Estimates from a network trained on simulations for materials that may not exist.

ML-r2SCAN+rVV10 gives Tl(0001) deposited on Mo-terminated Mo₂B(001) (remark: this method failed a lab check) a metal–substrate work of adhesion W_a (not exceeding 2σ_metal) of 0.94 J m-2. ML-r2SCAN+rVV10 gives Pd(111) on Ti-ended Ti2GaC(0001) (211 MAX structure) (remark: this method failed a lab check) a metal–substrate work of adhesion W_a (not exceeding 2σ_metal) of 3.64 J m-2. ML-r2SCAN+rVV10 gives TiAl(101) on Ta-ended Ta2N(10−11) (ε-Fe2N structure) (remark: this method failed a lab check) a metal–substrate work of adhesion W_a (not exceeding 2σ_metal) of 3.94 J m-2. ML-r2SCAN+rVV10 predicts that Sr(001) deposited on N-terminated Ta₂N(11−21) (remark: this method failed a lab check) has a metal–substrate work of adhesion W_a (not exceeding 2σ_metal) of 0.82 J m-2.